Approximate values from a learned model for real and hypothetical materials

Pm-3n Mo₃Ga(111)/R-3m Bi₂Se₃(0001) stack by ML-r²SCAN+rVV10 -> closest atomic contact across the interface 2.51 Å
tetragonal SrAu₈In₄ (space group I4/mmm) by ML-r²SCAN -> electronic density of states at the Fermi level N(EF) 0.310 per eV per atom
monoclinic Cr₂STe₄ (space group Cm) by ML-r²SCAN -> density 5.88 g cm⁻³
rhombohedral Ga₂GeO₅ (space group R-3m) by ML-r²SCAN -> ionic dielectric constant ε_ion 7.2